Machine-learning estimates, not calculations

With ML-HSE06, we obtain for Re on Ga's site next to Sc on Ga's site in wurtzite GaN (remark: shallow levels aren't counted) a (+2/+1) level measured from the valence band maximum of 1.6 eV.
Calculations on the Ga_B-V_B pair in BN (space group F-43m) with ML-estimated HSE06 (remark: shallow levels aren't counted) yield a -2/-3 charge-state transition energy above the VBM of 3.72 eV.
With ML-HSE06, we obtain for one Ge atom in place of a host Zr atom immediately neighbouring Sb substituting for Zr in baddeleyite (ZrO2) (remark: shallow levels aren't counted) a E(+2/+1) − E_VBM of 0.39 eV.
Calculations on the Te_O-N_i pair in periclase (MgO) with ML-HSE06 (remark: shallow levels aren't counted) yield an energy of the 0/-1 transition above the valence band top of 3.29 eV.
With ML-estimated HSE06, we obtain for a Cl atom at an interstitial site beside a Li atom occupying an Al site in 2H-AlN (remark: shallow levels aren't counted) a transition level above valence band (+1/0) of 0.77 eV.
Calculations on an extra, interstitial Cu atom beside Fe replacing a Hf atom in monoclinic HfO2 (space group P21/c) with ML-predicted HSE06 (remark: shallow levels aren't counted) yield a -1/-3 thermodynamic level (from VBM) of 5.38 eV.
With ML-predicted HSE06, we obtain for the Al vacancy in the first coordination shell of the Ni_Al substitutional defect in α-Al2O3 (space group R-3c) (remark: shallow levels aren't counted) a -2/-3 charge-state transition energy above the VBM of 2.49 eV.
With ML-predicted HSE06, we obtain for Cl substituting for O paired with an extra Fe atom between lattice sites at nearest-neighbour distance in β-Ga2O3 (space group C2/m) (remark: shallow levels aren't counted) an energy of the +3/+2 transition above the valence band top of 1.71 eV.
With ML-estimated HSE06, we obtain for a complex of a Ge atom occupying a Zr site and Sc at a Hf site in HfZrO4 (space group Pc) (an ordered alloy) (remark: shallow levels aren't counted) a -1/-3 charge-state transition energy above the VBM of 4.32 eV.
With ML-predicted HSE06, we obtain for the Al_C-O_Si pair in 3C-SiC (space group F-43m) (remark: shallow levels aren't counted) a +1/0 charge-state transition energy above the VBM of 1.27 eV.
With estimated HSE06, we obtain for one Te atom in place of a host O atom with Ga substituting for Si as its nearest neighbour in α-quartz SiO2 (space group P3221) (remark: shallow levels aren't counted) a +1/0 charge-state transition energy above the VBM of 2.64 eV.
With ML-estimated HSE06, we obtain for the Ni_i defect with substitutional Ag on the Si site as its nearest neighbour in diamond cubic Si (remark: shallow levels aren't counted) an energy of the +1/0 transition above the valence band top of 0.2 eV.